Surrogate-model predictions

Formula  System  Method  Remark  Result
4H-silicon carbide  defect pair of F incorporated on the C sublattice and a Li interstitial defect (F_C–Li_i)  ML-predicted hybrid DFT (HSE06)  -  binding energy (positive if they attract) (F_C(-1) + Li_i(+1) → F_C–Li_i(0)) 2.2 eV
gallium nitride  defect pair of Ge incorporated on the Ga sublattice and an O interstitial defect (Ge_Ga–O_i)  estimated hybrid DFT (HSE06)  shallow levels aren't counted  transition level above valence band (+1/-1) 2.19 eV